Formula  Space group  Method  Reflectivity (550 nm) [%]
monoclinic YMn₂GaCo₆Ge₂  Cm  ML-r2SCAN  51.7